amorphous Mg0.7Sc0.3O1.15 on monolayer MoSe2 by ML-r²SCAN with hybrid band edges (remark: a learned potential made the glass; this method failed a lab check) => conduction band offset E$_{c}$(Mg$_{0.7}$Sc$_{0.3}$O$_{1.15}$) − E$_{c}$(MoSe$_{2}$) 2.77 eV
amorphous Ta$_{0.8}$Si$_{0.2}$O$_{2.06}$Zr$_{0.23}$ on 4H-SiC by ML-r²SCAN with hybrid band edges (remark: a learned potential made the glass; this method failed a lab check) => conduction band offset E$_{c}$(Ta$_{0.8}$Si$_{0.2}$O$_{2.06}$Zr$_{0.23}$) − E$_{c}$(4H-SiC) 0.38 eV